Surrogate-model predictions

| crystal | theory | work of separation [J/m²] |
|---|---|---|
| TbMg (111) grown on Ti (0001) | ML-r2SCAN+rVV10 | 2.64 |